Approximate values from a learned model (not first-principles results).

ML-DFT (r2SCAN) predicts that platinum dialuminide deposited on AlGaSb2(001) has an interfacial energy of 0.8 J/m².
ML-DFT (r2SCAN) gives Zn and Cu on each other's sites in HfCuZn (Immm) (charge: 0) a formation energy of a close antisite pair of 0.2 eV.
ML-r2SCAN+rVV10 gives the (0 0 1) face of SrAg2SiS4 (I-42m, #121) an ionization potential (IP) of 5.4 eV.
ML-hybrid DFT (HSE06) predicts that RbTl(TeO4)2 (R32, #155) has an optical permittivity ε_opt of 3.3.
ML-PBE0 gives TlEr2W2O8(VO4) (C2/c, #15) an optical permittivity ε_opt of 4.0.
ML-r2SCAN+rVV10 predicts that amorphous As33Sb15Se52 (remark: a learned potential made the glass) has a mass density ρ_m of 4.8 g/cm³.
ML-r2SCAN+rVV10 with HSE06 band edges predicts that the rhombohedral sodium yttrium sulfide (0001)/tin selenide (100) [Pnma] heterointerface has a ΔE_v (NaYS2 relative to SnSe) of -0.5 eV.
ML-DFT (r2SCAN) gives lanthanum monogermanide deposited on aluminum nitride (0001) an interfacial energy of 1.7 J/m².